Estimated by a model fitted to DFT

formula	space group	case	functional	remark	result
ordered Hf0.5Zr0.5O2	Pc	substitutional Re impurity at the Zr site paired with a substitutional B impurity at the Hf site (ReZr–BHf), ordered alloy phase	ML-estimated HSE06	shallow levels aren't counted	(+/0) defect level above the top of the valence band 3.1 eV
rutile SnO2	P42/mnm	C on O's site next to Cl on O's site	estimated HSE06	shallow levels aren't counted	(7+/5+) defect level above the top of the valence band 0.79 eV
zinc-blende InP	-	interstitial K paired with a substitutional Zr impurity at the In site (K(i)–Zr(In))	ML-HSE06	-	complex binding energy (Zr(In)[+] + K(i)[+] ⇌ (Zr(In)–K(i))[2+], positive = bound) -0.29 eV
monoclinic HfO2	P21/c	interstitial Co next to interstitial K	ML-predicted HSE06	-	complex binding energy (Co(i)[3+] + K(i)[+] ⇌ (Co(i)–K(i))[4+], positive = bound) -0.43 eV
diamond cubic Si	-	Sn at a substitutional site paired with F at a substitutional site (SnSi–FSi)	ML-predicted HSE06	-	complex binding energy (F(Si)[2+] + Sn(Si)[0] ⇌ (F(Si)–Sn(Si))[2+], positive = bound) 0.77 eV
tetragonal SrTiO3	-	substitutional Si impurity at the Sr site paired with a substitutional Sc impurity at the Ti site (SiSr–ScTi)	estimated HSE06	-	complex binding energy (Fermi level at the conduction band minimum, positive = bound) 0.03 eV
h-BN	P63/mmc	F on N's site next to interstitial B	surrogate HSE06	-	complex binding energy (F(N)[0] + B(i)[0] ⇌ (F(N)–B(i))[0], positive = bound) 4.33 eV
β-Si3N4	P63/m	substitutional Sc impurity at the Si site paired with a substitutional S impurity at the N site (ScSi–SN)	ML-predicted HSE06	shallow levels aren't counted	(0/2-) defect level above the top of the valence band 5.05 eV
β-Ga2O3	-	interstitial Ni paired with a substitutional Hf impurity at the Ga site (Ni(i)–Hf(Ga))	ML-HSE06	shallow levels aren't counted	(3+/2+) defect level above the top of the valence band 2.04 eV
w-AlN	-	substitutional Zn impurity at the Al site paired with a substitutional Zn impurity at the Al site (ZnAl–ZnAl)	surrogate HSE06	shallow levels aren't counted	(-/2-) defect level above the top of the valence band 1.76 eV
4H-SiC	-	interstitial N paired with a substitutional Mg impurity at the Si site (N(i)–Mg(Si))	surrogate HSE06	-	complex binding energy (Mg(Si)[-] + N(i)[0] ⇌ (Mg(Si)–N(i))[-], positive = bound) 1.82 eV
orthorhombic YF3	Pnma	diffusion of interstitial Cr, charge state +2	ML-predicted r²SCAN	-	migration barrier 1.61 eV
Si2N2O	Cmc21	interstitial vanadium paired with a substitutional C impurity at the N site	ML-predicted HSE06	-	complex binding energy (neutral pair from neutral constituents, positive = bound) 3.18 eV
indium gallium zinc oxide (InGaZnO4)	P2/m	substitutional Ti impurity at the In site paired with an In antisite on the Zn site (TiIn–InZn), ordered alloy phase	ML-HSE06	-	complex binding energy (neutral pair from neutral constituents, positive = bound) -0.25 eV
α-Al2O3	R-3c	O interstitial paired with a substitutional Se impurity at the O site (O(i)–Se(O))	estimated HSE06	shallow levels aren't counted	(3+/2+) defect level above the top of the valence band 0.74 eV
alpha-quartz SiO2	P3221	interstitial C next to interstitial F	surrogate HSE06	-	complex binding energy (C(i)[+] + F(i)[0] ⇌ (C(i)–F(i))[+], positive = bound) 3.83 eV